Surrogate-model predictions

Formula & Space group & Case & Theory & Result \\
\hline
ZrO2 & P42/nmc & Si hopping via vacancies, tetragonal, on Zr's site, paired with a vacancy of Zr, charge -4 & ML-estimated HSE06 & migration barrier 2.79 eV \\
θ-Al2O3 & - & vacancy-mediated Lu_Al (V_Al partner) [-3] & surrogate HSE06 & activation energy for migration 2.73 eV \\